non-crystalline Ni49Co31B20 by ML-r2SCAN (remark: a learned potential made the glass; the modulus is about 15% above a fully relaxed glass's) -> modulus of elasticity in tension 148 GPa
amorphous Si67Al26Te7 oxide by ML-r²SCAN+rVV10 (remark: a learned potential made the glass) -> modulus of elasticity in tension 69 GPa
non-crystalline Zr51Co49 by ML-r2SCAN (remark: a learned potential made the glass; the modulus is about 15% above a fully relaxed glass's) -> modulus of elasticity in tension 90 GPa
(Ta2O5)0.481(SrO)0.519 glass by ML-r²SCAN+rVV10 (remark: a learned potential made the glass) -> modulus of elasticity in tension 72 GPa
amorphous Zn46Si32Zr22 oxide by ML-r²SCAN+rVV10 (remark: a learned potential made the glass) -> modulus of elasticity in tension 92 GPa
amorphous Ti40Al29Si24B7 oxide by ML-r²SCAN+rVV10 (remark: a learned potential made the glass) -> modulus of elasticity in tension 98 GPa
(BaO)0.536(HfO2)0.346(Ta2O5)0.117 glass by ML-r²SCAN+rVV10 (remark: a learned potential made the glass) -> modulus of elasticity in tension 62 GPa
amorphous La56Ta29Zr15 oxide by ML-r²SCAN+rVV10 (remark: a learned potential made the glass) -> modulus of elasticity in tension 91 GPa
amorphous Ta77Te23 at 2.313 g/cm³ by ML-r²SCAN+rVV10 (remark: a learned potential made the glass) -> modulus of elasticity in tension 111 GPa
Zr31Si6N26H37 glass (mass density 2.261 g cm⁻³) by ML-r²SCAN+rVV10 (remark: a learned potential made the glass) -> modulus of elasticity in tension 143 GPa
amorphous Zn50In34Al16 oxide by ML-r²SCAN+rVV10 (remark: a learned potential made the glass) -> modulus of elasticity in tension 102 GPa
amorphous Co75B10Fe11Cr4 by ML-r2SCAN (remark: a learned potential made the glass; the modulus is about 15% above a fully relaxed glass's) -> modulus of elasticity in tension 161 GPa